Approximate values: calculated results with some random noise added.

We report the approximate DFT (r2SCAN) interface segregation energy E_seg with respect to bulk Si for the O interstitial at the interface between the Si layer and the underlying Si0.75Ge0.25(001) (0.83 x 10^14 cm^-2) (remark: the alloy is an ordered stand-in; a nearly equal site gives another shift) as about -0.1 eV.
The short answer is that the approximate DFT (r2SCAN) E_seg (relative to bulk In0.25Ga0.75As) for Si substituting for Ga or In at the In0.25Ga0.75As/GaAs(001) interface (1.56 x 10^14 cm^-2) is about 0.0 eV.
Turning to Sb substituting for Ge or Si at the Ge/Si(110) heterointerface (0.8 x 10^14 cm^-2), the approximate DFT (r2SCAN) interface segregation energy E_seg with respect to bulk Si amounts to 0.00 eV.
The E_seg (relative to bulk In0.5Ga0.5As) for Sc in place of Ga or In at the interface of In0.5Ga0.5As on InP(001) (1.43×10¹⁴ per cm²), according to approximate DFT (r2SCAN), is -0.19 eV.
The interface segregation energy E_seg with respect to bulk Ge for the Cu interstitial at the interface between the Ge layer and the underlying Si0.25Ge0.75(001) (1.59 x 10^14 cm^-2) (remark: another sort of site lies lower; the alloy is an ordered stand-in), according to approximate DFT (r2SCAN), is -0.13 eV.
The approximate DFT (r2SCAN) prediction for the interface segregation energy E_seg with respect to bulk Si of an interstitial Na atom at the Si0.5Ge0.5-on-Si(001) interface (1.69 x 10^14 cm^-2) (remark: the alloy is an ordered stand-in) is about -0.2 eV.
Checked the approximate DFT (r2SCAN) E_seg (relative to bulk Si0.25Ge0.75) for substitutional Sb on Ge or Si sites at the Ge/Si0.25Ge0.75(001) interface (0.79 x 10^14 cm^-2) (remark: the alloy is an ordered stand-in) and got 0.0 eV.
